crystal	symmetry	case	method	remark	result
Fm-3m SrO(100) on C2/c Y2MoO6(100)	-	-	ML-r²SCAN+rVV10	this method failed a lab check	interfacial work of separation 0.97 J/m^2
lanthanum indate (LaInO3)	P2_1/m	one indium and one lanthanum atom with their lattice sites swapped, charge: 0	ML-r²SCAN	-	defect formation energy E_form of a closely spaced antisite pair 1.38 eV
Si0.53N0.47 glass (mass density 2.154 g cm⁻³)	-	-	ML-r²SCAN+rVV10	a learned potential made the glass	formation energy E_f -0.66 eV/atom
LiLa2OsO6	P21/c	(010) surface, from the bulk band edges	ML-HSE	-	VBM depth below vacuum 5.90 eV
tungsten containing dissolved sulfur at 850 kelvin	-	-	ML-r²SCAN	-	Gibbs energy of GB segregation -2.88 eV
Ta2O5-PbO-ZrO2 glass (30.7 mol% Ta2O5 and 13.1 mol% ZrO2, balance PbO)	-	-	ML-r²SCAN+rVV10	a learned potential made the glass	formation energy E_f -2.60 eV/atom
AlCuSn2	P2_1	-	ML-r²SCAN	-	elastic shear modulus 30.5 GPa
Au2Ba3Cu6Th4	Cmc2_1	-	ML-r²SCAN	-	ħω_p 2.19 eV
BCu2GaSe4	I-4	(110) facet	ML-r²SCAN	-	E_surf 0.39 J/m^2
BPdV	Cmcm	(010) facet	an ML model of the study of adsorption in HSE06+D4 (starting from r²SCAN+rVV10's structures)	-	energy of adsorption of CO from the D4-corrected HSE06 hybrid functional -1.38 eV
S3SeSn2	P-1	(001) facet	ML-r²SCAN+rVV10	-	E_surf 0.16 J/m^2
bismuth (Bi)	R-3m	dilute solid solution of thallium	ML-r²SCAN+rVV10	-	solution enthalpy referenced to the pure solute element 0.32 eV